Estimates, from a fitted model

Columns: ML-estimated band gap [eV]; ML-estimated enthalpy of formation [eV/atom]; ML-estimated Debye temperature [K]; ML-estimated bulk modulus [GPa]; ML-estimated average volume per atom [Å³]
Na10EuTi2B3O15 is 3.35 -2.58 455 74 12.1
Ba2ErBCO7 is 5.53 -3.05 344 86 14.1
sodium zirconium oxide Na2ZrO3 is 5.58 -2.88 528 82 12.6
Sr2Tl0.96Rb0.04CuO5.24 is 1.39 -1.83 336 112 13.7
Rb5P5Se12 is 2.15 -0.70 136 13.3 31
NaCe0.97Gd0.03TeSe is 1.97 -1.76 196 35.5 30
Al2BiYSe6 is 1.42 -1.07 210 38.1 26
Cl1.99Eu0.01O2Se (P-3m1) is 3.28 -0.50 165 10.7 22